formula, space group, functional, result
Pd3Cu2Al, P4/mmm, ML-r²SCAN, CIELAB lightness 81.6
Mn2AsO6, P42/mnm, ML-r2SCAN+U, largest atomic magnetic moment 3.19 μ_B
Co5NiSn13Au2, C2/m, ML-r²SCAN, ε_1 at 633 nm 5.5
Ag₃Cu₃Y₃Ca₂Sr, "F-43m, No. 216", ML-r²SCAN, atomic volume 23.9 Å^3/atom
HfAlO₄, "Pm, No. 6", ML-r2SCAN+rVV10, D_calc 7.28 g cm⁻³
K2Li2TeSe, P4mm, ML-r2SCAN+rVV10, ab-plane hole mass 0.70 mₑ
C₁₀H₁₀F₆O, "P-1, No. 2", ML-r2SCAN+rVV10 shifted to the HSE06 gap, refractive index n (λ → ∞) 1.60
Pt₃Ba₂O₈, "C2/m, No. 12", ML-r2SCAN+SOC, SOC-corrected r2SCAN band gap 1.17 eV